## graphite contact to 1L-SnO
ML-r²SCAN+rVV10 with HSE06 band edges results
remark: this method failed a lab check
n-type Schottky barrier: 2.38 eV

## Ca₂N contact to 1L-MoSe₂
ML-r²SCAN+rVV10 with HSE06 band edges results
remark: this method failed a lab check
n-type Schottky barrier: 0.53 eV

## VSe₂ contact to 1L-ZrNCl
ML-r²SCAN+rVV10 with HSE06 band edges results
remark: this method failed a lab check
n-type Schottky barrier: 0.60 eV

## Cu(110) contact to 1L-α-In₂Se₃ (octahedral In down)
ML-r²SCAN+rVV10 with HSE06 band edges results
remark: this method failed a lab check
n-type Schottky barrier: -0.49 eV

## Ca₂N contact to 1L-ZrSe₃
ML-r²SCAN+rVV10 with HSE06 band edges results
remark: this method failed a lab check
n-type Schottky barrier: 0.23 eV

## Fe(110) contact to 1L-MoSSe (Se side down)
ML-r²SCAN+rVV10 with HSE06 band edges results
remark: this method failed a lab check
n-type Schottky barrier: 0.91 eV

## Mg(101̄0) contact to 1L-BiOCl
ML-r²SCAN+rVV10 with HSE06 band edges results
remark: this method failed a lab check
n-type Schottky barrier: -0.52 eV

## NbSe₂ contact to 1L-MoSe₂
ML-r²SCAN+rVV10 with HSE06 band edges results
remark: this method failed a lab check
n-type Schottky barrier: 1.63 eV

## IrO₂(110) contact to 1L-GeS
ML-r²SCAN+rVV10 with HSE06 band edges results
remark: this method failed a lab check
n-type Schottky barrier: 1.40 eV

## monolayer TiS3 on Os(0001)
ML-r²SCAN+rVV10 with HSE06 band edges results
remark: this method failed a lab check
n-type Schottky barrier: 0.05 eV

## In(101) contact to 1L-ZrSe₂
ML-r²SCAN+rVV10 with HSE06 band edges results
remark: this method failed a lab check
n-type Schottky barrier: 0.21 eV

## monolayer SnS on Sc(10-10)
ML-r²SCAN+rVV10 with HSE06 band edges results
remark: this method failed a lab check
n-type Schottky barrier: 0.80 eV